Machine-learning estimates for possibly hypothetical materials

C24H26N4Ni2O16 (space group P-1) by ML-r2SCAN+rVV10 shifted to the HSE06 gap → threshold energy for direct absorption of 10 per micrometer 4.57 eV
FMo2S3 (space group P3m1) by ML-r2SCAN+rVV10 shifted to the HSE06 gap → threshold energy for direct absorption of 10 per micrometer 2.16 eV
Rb2ZrO3 (rubidium zirconate) (space group Cmce) by ML-r2SCAN shifted to the HSE06 gap → threshold energy for direct absorption of 10 per micrometer 6.27 eV
Ti2TaPt3Ge3 (space group Cc) by ML-r2SCAN shifted to the HSE06 gap → threshold energy for direct absorption of 10 per micrometer 1.90 eV
Sb2(SO4)3 (antimony sulfate) (space group R-3) by ML-r2SCAN shifted to the HSE06 gap → threshold energy for direct absorption of 10 per micrometer 5.76 eV
Cs4F4O19Sc2Te4 (space group Immm) by ML-r2SCAN shifted to the HSE06 gap → threshold energy for direct absorption of 10 per micrometer 5.23 eV
Al3LuS6 (space group R3) by ML-r2SCAN shifted to the HSE06 gap → threshold energy for direct absorption of 10 per micrometer 4.04 eV
GaB5O8(OH)2 (space group C2) by ML-r2SCAN shifted to the HSE06 gap → threshold energy for direct absorption of 10 per micrometer 8.92 eV
C2CaK2O6 (space group P4/n) by ML-r2SCAN shifted to the HSE06 gap → threshold energy for direct absorption of 10 per micrometer 8.18 eV
Na2Zr5Nb4Mo2O27 (space group C2/m) by ML-r2SCAN shifted to the HSE06 gap → threshold energy for direct absorption of 10 per micrometer 4.74 eV
Se2SrTe (space group Aea2) by ML-r2SCAN+rVV10 shifted to the HSE06 gap → threshold energy for direct absorption of 10 per micrometer 1.84 eV
Ba4Al4Si15Pt5N28O8 (space group C2) by ML-r2SCAN shifted to the HSE06 gap → threshold energy for direct absorption of 10 per micrometer 3.77 eV
AsCa3P (space group P21/c) by ML-r2SCAN shifted to the HSE06 gap → threshold energy for direct absorption of 10 per micrometer 2.37 eV
C12H12Cl4CuBr2 (space group P-1) by ML-r2SCAN+rVV10 shifted to the HSE06 gap → threshold energy for direct absorption of 10 per micrometer 3.46 eV
Cr2NiO8Sr (space group P-1) by ML-r2SCAN+U shifted to the HSE06 gap → threshold energy for direct absorption of 10 per micrometer 3.68 eV
CaCl6KSc (space group P-31c) by ML-r2SCAN+rVV10 shifted to the HSE06 gap → threshold energy for direct absorption of 10 per micrometer 5.95 eV
ThPoO (space group P4/nmm) by ML-r2SCAN shifted to the HSE06 gap + spin-orbit coupling → threshold energy for direct absorption of 10 per micrometer 1.90 eV
GeNaO8S2 (space group C2/m) by ML-r2SCAN+U shifted to the HSE06 gap → threshold energy for direct absorption of 10 per micrometer 5.26 eV
Na2S3SeTl2 (space group P-6) by ML-r2SCAN shifted to the HSE06 gap → threshold energy for direct absorption of 10 per micrometer 2.41 eV
B16H22N8NiO10 (space group P-1) by ML-r2SCAN+rVV10 shifted to the HSE06 gap → threshold energy for direct absorption of 10 per micrometer 6.38 eV
Cl5InPa (space group C2/c) by ML-r2SCAN+rVV10 shifted to the HSE06 gap → threshold energy for direct absorption of 10 per micrometer 5.89 eV
TcAlSi (space group P4/nmm) by ML-r2SCAN shifted to the HSE06 gap → threshold energy for direct absorption of 10 per micrometer 2.33 eV
EuF6KLi2 (space group Fm-3m) by ML-r2SCAN shifted to the HSE06 gap → threshold energy for direct absorption of 10 per micrometer 8.09 eV
AgCuNbO4 (space group P21) by ML-r2SCAN shifted to the HSE06 gap → threshold energy for direct absorption of 10 per micrometer 3.18 eV